# Properties predicted by machine learning for known or invented materials (not first-principles results)

[ML-HSE06] Ca3In2Si3O12 in Ia-3d, Mg on In's site (remark: further charges may be stable): acceptor ionization energy (0/-1) = 0.75 eV
[ML-r²SCAN+rVV10] ZnIn2Ga2Sb2PTe2 in I-4m2, no. 119: enthalpy of formation = -0.28 eV atom⁻¹
[ML-r2SCAN] Ba8Bi3Sb2 in Cmmm, (010) surface: surface energy = 0.37 J/m2
[ML-r2SCAN] tin(IV) selenide in P4_2/mnm, no. 136, (101) slab, from the bulk band edges: ionisation energy = 5.88 eV
[ML-r2SCAN] TiFe7 in Fm-3m, (110) surface: work function φ = 4.38 eV
[ML-r²SCAN+rVV10 with HSE06 band edges] Pb(111)/BiOCl(001): electron injection barrier = -0.15 eV
[ML-r2SCAN] a-Ta2O5-ZrO2-SiO2 (molar ratio 58.7:34.9:6.3) (remark: a learned potential made the glass): total dielectric constant (electronic + ionic) = 18.6
[ML-r²SCAN+rVV10] IrTe2 contact to 1L-ZrSe2: work of separation without relaxation = 0.30 J/m2
[ML-r2SCAN] crystalline TaN/a-SiO2 (remark: a learned potential made the glass; this method failed a lab check): WF_eff = 4.78 eV
[ML-r²SCAN+rVV10] F-43m GaP(110) on P-3m1 Pr2O3(0001) (remark: this method failed a lab check): work of separation = 1.16 J/m2
[ML-r2SCAN] Mn3Co in Cmcm, no. 63: free-carrier plasma frequency = 2.90 eV
[ML-r²SCAN+rVV10 with HSE06 band edges] Al3Sc(111)/TiO2-terminated BaTiO3(001): electron injection barrier = -0.09 eV
[ML-HSE06] CaAsO2Cl in Cmcm, (010) surface, from the bulk band edges: ionisation energy = 7.18 eV
[ML-r²SCAN+rVV10] a-HfO2-In2O3-SnO2-P2O5 (molar ratio 75.3:7.3:12.4:5.1) (remark: a learned potential made the glass): mass density = 8.09 g/cm^3
[ML-r²SCAN+U] MgV3O4 in P3, no. 143: modulus of rigidity = 108 GPa
[ML-r²SCAN and r²SCAN+rVV10] HgZnIn4Se8 in F-43m: εs = 16.3
[ML-r2SCAN] Mg-doped Al at 700 K: free energy of grain boundary segregation = -0.31 eV
[an ML model of a dielectric-dependent hybrid + spin-orbit coupling] Sr0.5Ca0.5Sn0.5Hf0.5O3/YGaxIn1−xO3 (x = 0.5) interface, (001) orientation, at the in-plane lattice constant of La0.5Bi0.5GaO3 (remark: this method failed a lab check): valence band offset ΔEv (positive if lower in the second layer) = -0.63 eV
[ML-r2SCAN] TiFe4Be6 in Cmmm, no. 65: electron-phonon resistivity at 300 K = 25.4 μΩ-cm
[ML-r²SCAN+U] RbFe2Ag2AuC4O8 in Cmmm: modulus of rigidity = 14.3 GPa
[ML-HSE06+D3] HgSn7(SeCN)8F8 in Cm, no. 8: estimated band gap = 2.56 eV
[ML-r²SCAN+U and HSE06] KCdAsO4 in Pnma: εs = 8.0
[ML-r²SCAN+rVV10 on a learned potential's paths] CuAu in P2/m, Au migration by the vacancy mechanism, path: the easiest: migration barrier = 0.69 eV
[ML-r²SCAN+rVV10] amorphous La2O3/P2O5-doped SiO2 (3.2 mol% La2O3 and 2.1 mol% P2O5) (remark: a learned potential made the glass): energy of formation ΔEf = -2.99 eV atom⁻¹